Surrogate-model predictions

compound & theory & remark & work of separation [J/m²] \\
\hline
trigonal GeO$_2$(10$\bar{1}$1) covered by cubic V$_3$Sn(110) & surrogate r2SCAN+rVV10 & this method failed a lab check: work of separation & 3.75 \\
β-ThCl$_4$(001) covered by fcc Ag(100) & surrogate r2SCAN+rVV10 & this method failed a lab check: work of separation & 0.41 \\